Estimated by a model fitted to DFT

P63/mmc Re(0001) on Pm-3n V3Si(100) was studied in ML-estimated r²SCAN+rVV10, where its W_sep equals 5.4 J/m².
Fd-3m Bi2Ir2O7(110) on F-43m BeSe(110) was studied in ML-estimated r²SCAN+rVV10 (remark: this method failed a lab check: work of separation), where its W_sep equals 1.8 J/m².
P63/mmc MoS2(0001) on Pmc21 AlInN2(100) [wurtzite (11-20)] was studied in ML-estimated r²SCAN+rVV10, where its W_sep equals 0.5 J/m².
the Fd-3m ZrW2(110)/R-3m PtCoO2(0001) interface was studied in ML-estimated r²SCAN+rVV10, where its W_sep equals 7.1 J/m².
the Pm-3n V3Si(100)/P4/nmm ZrS(001) interface was studied in ML-estimated r²SCAN+rVV10, where its W_sep equals 1.9 J/m².
the Pnnm Zr2Se(110)/Cmcm ScGe(010) interface was studied in ML-estimated r²SCAN+rVV10, where its W_sep equals 2.4 J/m².
the R3m InSe(0001)/Pmmm KAuO2(011) interface was studied in ML-estimated r²SCAN+rVV10, where its W_sep equals 0.3 J/m².
Within ML-estimated r²SCAN+rVV10, the P63/mmc Co(0001)/R-3m AgScO2(0001) interface (remark: this method failed a lab check: work of separation) is found to have a W_sep of 1.8 J/m².
Within ML-estimated r²SCAN+rVV10, the I4/mmm SrGa4(101)/P63/mcm Y5Ge3(10-10) interface is found to have a W_sep of 2.4 J/m².
the R-3m PdCoO2(0001)/Cmcm TaB(111) interface was studied in ML-estimated r²SCAN+rVV10, where its W_sep equals 5.3 J/m².
Within ML-estimated r²SCAN+rVV10, the P-6m2 MoP(0001)/I4/mmm ZrAl3(001) interface is found to have a W_sep of 4.9 J/m².
a film of Li(110) on MgF2(101) was studied in ML-estimated r²SCAN+rVV10 (remark: this method failed a lab check: a work of adhesion's change between two substrates), where its W_sep equals 0.7 J/m².
Within ML-estimated r²SCAN+rVV10, P21/m Pt6Si5(001) on Pnma SnSe(100) (remark: this method failed a lab check: work of separation) is found to have a W_sep of 1.1 J/m².
Within ML-estimated r²SCAN+rVV10, Fm-3m TbAs(100) on Pa-3 PdAs2(100) is found to have a W_sep of 1.3 J/m².
Within ML-estimated r²SCAN+rVV10, the R-3m RbLaS2(0001)/Cmc21 Ag5SbS4(110) interface is found to have a W_sep of 0.3 J/m².
Pm-3m LiTl(110) on Pm-3m HfIr3(111) was studied in ML-estimated r²SCAN+rVV10, where its W_sep equals 2.8 J/m².
Within ML-estimated r²SCAN+rVV10, the Fd-3m YRh2(100)/Fm-3m MgS(100) interface (remark: this method failed a lab check: work of separation) is found to have a W_sep of 1.4 J/m².
Within ML-estimated r²SCAN+rVV10, the P-6m2 TaN(10-11)/P-3m1 NiTe2(0001) interface is found to have a W_sep of 2.5 J/m².
Within ML-estimated r²SCAN+rVV10, the Fd-3m ZnCr2O4(110)/Cmc21 BaMgF4(010) interface is found to have a W_sep of 0.9 J/m².
the P21/m TaS3(10-1)/P6/mmm ZrB2(10-11) interface was studied in ML-estimated r²SCAN+rVV10, where its W_sep equals 1.1 J/m².
Within ML-estimated r²SCAN+rVV10, Pnma CaTiO3(100) on Fd-3m Lu2Sn2O7(110) is found to have a W_sep of 1 J/m².
K(110) on TiC(001) (rock salt structure) was studied in ML-estimated r²SCAN+rVV10 (remark: this method has passed no lab check, and failed one on pairs that react), where its W_sep equals 0.7 J/m².
Within ML-estimated r²SCAN+rVV10, the P63/mmc Mg(10-11)/Fm-3m PaN(111) interface is found to have a W_sep of 2.1 J/m².
F-43m ThNiSn(110) on Pnma BaH2(011) was studied in ML-estimated r²SCAN+rVV10, where its W_sep equals 1.7 J/m².
the Fd-3m YPt2(100)/Fm-3m Pb(100) interface was studied in ML-estimated r²SCAN+rVV10, where its W_sep equals 1.9 J/m².
Within ML-estimated r²SCAN+rVV10, Pm-3m MgAu(100) on P-3m1 Ho2O2Se(0001) (remark: this method failed a lab check: work of separation) is found to have a W_sep of 1.4 J/m².
the I4/mmm K2MgH4(001)/R-3m TlSbTe2(10-14) interface was studied in ML-estimated r²SCAN+rVV10, where its W_sep equals 0.3 J/m².
the Pnma Pd3B(001)/P6/mmm SrPd5(10-10) interface was studied in ML-estimated r²SCAN+rVV10, where its W_sep equals 3.3 J/m².
Within ML-estimated r²SCAN+rVV10, the Pm-3m TaIr3(110)/Pm-3m CoAl(100) interface is found to have a W_sep of 6.4 J/m².
Within ML-estimated r²SCAN+rVV10, Cmcm CaAg(111) on P6422 TaSi2(10-11) is found to have a W_sep of 2 J/m².
R-3m LiPb(10-11) on F-43m BN(100) was studied in ML-estimated r²SCAN+rVV10 (remark: this method failed a lab check: work of separation), where its W_sep equals 2.6 J/m².
Within ML-estimated r²SCAN+rVV10, P4/mmm TiAl(101) on P4/mmm NbRu(101) is found to have a W_sep of 4.2 J/m².